ML-r²SCAN predicts that Ti9Bi3B6W6C2 (space group P4/mmm) has a Young's modulus E of 210 GPa.
ML-r²SCAN gives Ca2AgGa3 (space group Fmmm) an average interband contribution to Im(ε) in the 800–2500 nm range of 23.1.
ML-r2SCAN+U shifted to the HSE06 gap gives KMgAlF6 (space group P4_2nm) an Abbe number (νd) of 130.
ML-r2SCAN+rVV10 gives Y6NiSb2 (space group P-62m) a sound velocity vT (shear mode) of 2.55 km/s.